Estimates for ideal, clean interfaces

Calculations on Pm-3n trimolybdenum silicide (110) deposited on P4/mmm NbIr(101) with surrogate r2SCAN+rVV10 yield a work per unit area to separate the interface into two free surfaces of 4.55 J/m^2. Calculations on Pnma platinum silicide (011) deposited on P4/mmm iron platinum (001) with surrogate r2SCAN+rVV10 yield a work per unit area to separate the interface into two free surfaces of 3.59 J/m^2. Calculations on Pm-3m cobalt aluminide (110) deposited on Pm-3m TmIn3(110) with surrogate r2SCAN+rVV10 yield a work per unit area to separate the interface into two free surfaces of 2.41 J/m^2. With surrogate r2SCAN+rVV10, we obtain for P-31m ditantalum nitride (0001) deposited on I4/mcm cobalt distannide (100) a work per unit area to separate the interface into two free surfaces of 3.25 J/m^2. Calculations on Im-3m cesium(110) deposited on Fm-3m strontium fluoride (111) with surrogate r2SCAN+rVV10 (remark: this method failed a lab check: work of separation) yield a work per unit area to separate the interface into two free surfaces of 0.22 J/m^2. With surrogate r2SCAN+rVV10, we obtain for I4/mcm Hf2Ge(101) deposited on Pmmn TaNi3(001) a work per unit area to separate the interface into two free surfaces of 4.09 J/m^2. With surrogate r2SCAN+rVV10, we obtain for P63/mmc Pm(0001) deposited on Fm-3m lithium iodide (100) (remark: this method failed a lab check: work of separation) a work per unit area to separate the interface into two free surfaces of 0.7 J/m^2. Calculations on Fm-3m iridium(111) deposited on R-3m sodium yttrium sulfide (0001) with surrogate r2SCAN+rVV10 (remark: this method failed a lab check: work of separation) yield a work per unit area to separate the interface into two free surfaces of 0.63 J/m^2. Calculations on Fm-3m gadolinium antimonide (100) deposited on P42/mnm titanium dioxide (100) with surrogate r2SCAN+rVV10 (remark: this method failed a lab check: work of separation) yield a work per unit area to separate the interface into two free surfaces of 1.32 J/m^2. With surrogate r2SCAN+rVV10, we obtain for Pmc21 InGaN2(010) [wurtzite (10-10)] deposited on P63mc zinc oxide (0001)B a work per unit area to separate the interface into two free surfaces of 2.27 J/m^2. With surrogate r2SCAN+rVV10, we obtain for Pm-3m cobalt aluminide (110) deposited on P21/c lanthanum disilicate (011) (remark: this method failed a lab check: work of separation) a work per unit area to separate the interface into two free surfaces of 0.76 J/m^2. With surrogate r2SCAN+rVV10, we obtain for P63/mmc Zr2InN(0001) deposited on Pm-3m FeNi3(111) a work per unit area to separate the interface into two free surfaces of 4.81 J/m^2.